Estimated by a model fitted to DFT

C15 YRh2(111) on a hexagonal Ta4AlC3(0001) substrate by ML-r2SCAN+rVV10 → work of separation W_sep 3.76 J/m²